Estimates, from a fitted model

For each compound: ML-estimated hardness H [HV]; ML-estimated modulus of compression [GPa]; ML-estimated formation enthalpy [eV/atom]; ML-estimated melting point [kelvins]
Ce$_{0.94}$Nd$_{0.06}$O$_{1.975}$ (cerium neodymium oxide) | 895, 200, -3.80, 2800
Hf$_{0.6}$Zr$_{0.4}$B$_2$ (hafnium zirconium boride) | 1983, 250, -1.10, 3500
Cu$_2$Ge(AsS$_3$)$_2$ | 188, 35, -0.30, 800
Hf3GeC2 | 477, 200, -1.00, 2900
Mg2Ir4BPd2 | 714, 220, -0.42, 1600
CoS$_{1.46}$Se$_{0.54}$ | 754, 90, -0.51, 1300
intermetallic LaPb$_6$ | 59, 45, -0.31, 860
Ag$_3$P (silver phosphide) (space group No. 25) | 200, 80, 0.03, 950
VCd2B2Rh5 | 722, 200, -0.39, 1600
SrZn$_3$Ti$_4$O$_{12}$ (strontium zinc titanium oxide) | 970, 190, -2.89, 1700
Ti3As4 | 715, 100, -0.86, 1600
intermetallic Cr$_{0.7}$Mn$_{0.3}$Sn$_2$ | 242, 70, -0.04, 920
intermetallic CaAl$_9$Rh | 499, 80, -0.32, 1300
intermetallic ScVIr$_4$ | 709, 250, -0.57, 2100
RbAs(HO$_2$)$_2$ (space group No. 122) | 145, 26, -1.54, 730
Bi2.92Pb0.02Si0.6Te0.41Se1.73S0.32 | 103, 45, -0.26, 860
SmBiS (samarium bismuth sulfide) | 197, 64, -1.53, 1600
NiSi3Se3 | 474, 57, -0.35, 1000
V$_5$P$_6$ (vanadium phosphide) | 938, 150, -0.79, 1800
Ba(GdS2)2 | 293, 63, -2.40, 2000
AuSbSe | 264, 38, -0.14, 850
Tl$_2$Si(AsO$_3$)$_2$ | 235, 34, -1.66, 850
Ta2PbO6 | 669, 150, -2.70, 1900
Cs$_2$Se (cesium selenide) | 40.9, 14, -1.32, 920